ML-DFT-HSE06 predicts that the (11-20) surface of NiO3Ti (space group R3c) (from the bulk band edges) has an ionization potential of 7.68 eV.